Surrogate-model predictions for possibly hypothetical materials.

| formula | space group | method | smallest principal value of unscreened ħω_p [eV] |
|---|---|---|---|
| Ir3Cu4Au | P4/mmm | ML-r2SCAN meta-GGA | 3.77 |